Surrogate-model predictions

Calculations on Pt(111) on NaCl(110) (rock salt type) with estimated r²SCAN+rVV10 (remark: this method failed a lab check: a work of adhesion's change between two substrates) yield an ideal work of separation of 0.67 J/m².